Neural-network predictions for known or invented materials (not simulated directly):

With ML-r²SCAN+rVV10, we obtain for V and Se on each other's sites in orthorhombic V₂Se (Cmcm) (charge: 0) an energy to exchange two nearby atoms of 3.84 eV. With an ML model of a dielectric-dependent hybrid + spin-orbit coupling, we obtain for β-Al₀.₅In₀.₅GaO₃/β-Al₀.₂₅In₀.₂₅Ga₁.₅O₃ grown on β-In₂O₃(001) (remark: this method failed a lab check) an electron barrier from the first layer into the second of -0.12 eV. Calculations on tetragonal Y₂IrPd₃Ge₄ (P4̄m2) with ML-r²SCAN yield a shear modulus of 37.8 GPa. Calculations on Fr3H2Br (P-3m1) with ML-r²SCAN+rVV10 yield a mean electron mass of 0.41 electron masses.